Estimates for ideal, clean interfaces

compound  theory  remark  work of separation [J/m²]
hexagonal Pt2Ge(10-10) deposited on monoclinic MgGeO3(110)  estimated r²SCAN+rVV10  this method failed a lab check: work of separation  0.86
Co2Si-type Ni2Ge(100) deposited on cubic Fe(100)  estimated r²SCAN+rVV10  -  3.32
P-6m2 WC(10-11) on P63mc MoN(10-11)  estimated r²SCAN+rVV10  -  6.11
orthorhombic HfSi(001) deposited on cubic ZnS(111)B  estimated r²SCAN+rVV10  this method failed a lab check: work of separation  1.63
P4/nmm ZrS(001) on P42/nmc HfO2(001)  estimated r²SCAN+rVV10  this method failed a lab check: work of separation  1.82
Pm-3m TiRu(110) on I-4 ZnAl2Se4(001)  estimated r²SCAN+rVV10  this method failed a lab check: work of separation  2.06
cubic LaRh2(110) deposited on half-Heusler YPtSb(110)  estimated r²SCAN+rVV10  this method failed a lab check: work of separation  2.44
orthorhombic CaNb2O4(100) deposited on cubic ZnSe(110)  estimated r²SCAN+rVV10  -  0.84
tetragonal LiOH(001) deposited on tetragonal BaS3(001)  estimated r²SCAN+rVV10  -  0.17
rhombohedral MoB2(10-11) deposited on orthorhombic Nb3B4(001)  estimated r²SCAN+rVV10  -  4.7
Pmmn Cu3Al(100) on P-3m1 Sb2Te(0001)  estimated r²SCAN+rVV10  -  1.03
hexagonal Dy(10-10) deposited on CsCl-type YAg(110)  estimated r²SCAN+rVV10  -  1.9